Estimated by a model fitted to DFT

## zinc-blende GaAs, first-neighbour pair formed by substitutional Ge on the Ga site and a single Na atom replacing Ga
ML-HSE06 results
pair binding energy for a Fermi level at mid-gap: 0.62 eV

## hafnon, HfSiO4, Ag at a site normally held by Si with Cu at an interstitial site as its nearest neighbour
ML-HSE06 results
binding energy, neutral complex from neutral partners: 7.8 eV

## theta-Al2O3, Ga-on-O substitution and In on the Al sublattice on neighbouring sites
ML-estimated HSE06 results
binding energy of the complex formed via Ga_O(+3) + In_Al(0) → Ga_O–In_Al(+3): 0.48 eV

## wurtzite GaN, La_Ga substitutional defect with substitutional F on the N site as its nearest neighbour
ML-predicted HSE06 results
neutral binding energy: 1.1 eV

## bulk 2H-WS2, Cl in place of one S atom next to Ga at a S site
estimated HSE06 results
charge-conserving binding energy for Cl_S(+1) + Ga_S(-1) → Cl_S–Ga_S(0): 0.78 eV

## 4H-SiC, complex of Ti at a C site and a N atom at an interstitial site
ML-predicted HSE06 results
binding energy, neutral complex from neutral partners: 0.81 eV

## zinc-blende GaP, Cd_Ga-I_P pair
ML-predicted HSE06 results
binding energy at E_F = mid-gap: 0.95 eV

## germanium, nearest-neighbour configuration of an extra N atom between lattice sites and one C atom in place of a host Ge atom
estimated HSE06 results
pair binding energy at total charge +1: 0.94 eV

## zinc-blende ZnTe, first-neighbour pair formed by an extra O atom between lattice sites and substitutional La on the Zn site
surrogate HSE06 results
binding energy, neutral complex from neutral partners: 0.3 eV

## bixbyite Y2O3, complex of a Co interstitial and an extra, interstitial K atom
surrogate HSE06 results
energy gain upon Co_i(-1) + K_i(+1) → Co_i–K_i(0): 0.5 eV

## α-quartz SiO2, Li on the Si sublattice immediately neighbouring a vacancy left by a missing O atom
surrogate HSE06 results
pair binding energy (Li_Si(-1) + v_O(0) → Li_Si–v_O(-1)): 4.65 eV

## ferroelectric orthorhombic HfO2, complex of Zr substituting for Hf and a Li atom at an interstitial site
ML-HSE06 results
binding energy associated with Zr_Hf(0) + Li_i(-1) → Zr_Hf–Li_i(-1): 0.26 eV

## bixbyite In2O3, Ag substituting for In directly beside one Ca atom in place of a host In atom
ML-predicted HSE06 results
charge-conserving binding energy for Ag_In(+1) + Ca_In(0) → Ag_In–Ca_In(+1): 0.85 eV

## zinc-blende ZnS, 1NN complex of substitutional As on the S site with a single Ga atom replacing Zn
estimated HSE06 results
binding energy (positive if they attract) (As_S(-1) + Ga_Zn(+1) → As_S–Ga_Zn(0)): 0.93 eV

## β-Ga2O3 (space group C2/m), interstitial Be as a nearest neighbour of the Mg_Ga substitutional defect
surrogate HSE06 results
E_B (neutral): 4.34 eV

## cubic BN, Mo occupying one B site and one P atom in place of a host B atom on neighbouring sites
ML-estimated HSE06 results
pair binding energy at total charge +1: 1.7 eV

## tetragonal SrTiO3, C_Sr-Sc_Ti complex
ML-estimated HSE06 results
binding energy (Fermi level at the host's own trapped hole's level): 0.39 eV

## wurtzite AlN (space group P63mc), Zr substituting for Al next to Fe on the Al sublattice
estimated HSE06 results
neutral binding energy: 2.08 eV

## Hf0.5Zr0.5O2 in hafnia's polar orthorhombic form, with Hf and Zr in alternate (001) planes, interstitial Fe atom paired with a single La atom replacing Hf at nearest-neighbour distance
surrogate HSE06 results
binding energy in the neutral charge state: 3.33 eV

## Si2N2O (space group Cmc21), C on N's site next to Lu on Si's site
ML-predicted HSE06 results
binding energy at E_F = mid-gap: -0.81 eV

## rutile SnO2, sodium replacing a tin atom beside iron in place of one tin atom
estimated HSE06 results
binding energy for Fe_Sn(+1) + Na_Sn(-1) → Fe_Sn–Na_Sn(0): 1.4 eV

## β-Si3N4, Si at a site normally held by N and the Br_N substitutional defect on neighbouring sites
ML-estimated HSE06 results
energy released by the reaction Br_N(-2) + Si_N(-1) → Br_N–Si_N(-3): 0.06 eV

## quartz-type GeO2, nearest-neighbour configuration of one Si atom in place of a host O atom and substitutional La on the Ge site
surrogate HSE06 results
pair binding energy for a Fermi level at the conduction band's bottom: -0.46 eV

## CuAu-I ordered InGaAs2 (space group P-4m2), first-neighbour pair formed by the Ca_Ga substitutional defect and one Ta atom in place of a host Ga atom, an ordered alloy
estimated HSE06 results
fixed-charge binding energy (q = +1): 0.54 eV

## rhombohedral LaAlO3, Ga on Al's site next to interstitial H
ML-estimated HSE06 results
complex binding energy, Ga_Al(0) + H_i(+1) → Ga_Al–H_i(+1): 0.14 eV

## zinc-blende CdTe, nearest-neighbor pair of a chromium interstitial and boron replacing a cadmium atom
estimated HSE06 results
complex binding energy for total charge +2: -0.11 eV

## cuprite Cu2O, 1NN complex of the N_O substitutional defect with Be at an interstitial site
estimated HSE06 results
binding energy (positive if they attract) (between neutral defects): 1.87 eV

## monoclinic ZrO2, interstitial Mn beside substitutional Ba on the Zr sublattice
ML-estimated HSE06 results
binding energy for all-neutral constituents: 4.26 eV

## InGaZnO4 (space group P2/m), Ti on the Ga sublattice in the first coordination shell of the V_Zn defect, an ordered alloy
ML-predicted HSE06 results
complex binding energy for total charge +1: 0.28 eV

## zinc-blende InP (space group F-43m), Ta at a site normally held by In in the first coordination shell of an interstitial H atom
surrogate HSE06 results
binding energy of the +3 complex: -0.53 eV

## alpha-BeO, complex of a single Mo atom replacing Be and one Mg atom in place of a host Be atom at nearest-neighbour separation
estimated HSE06 results
binding energy (positive if they attract) (Mg_Be(0) + Mo_Be(+2) → Mg_Be–Mo_Be(+2)): 0.01 eV

## 2H-WSe2, As_W-Mo_W pair
ML-predicted HSE06 results
binding energy for As_W(+1) + Mo_W(0) → As_W–Mo_W(+1): -0.16 eV